At the ML-r2SCAN level, Ce2Ir5P2 (space group No. 59) shows an estimated band-gap energy of 0.00 eV. At the ML-r2SCAN level, Ga2AsP(001) contacted by AuSn shows an interfacial energy σ of 0.72 J m-2.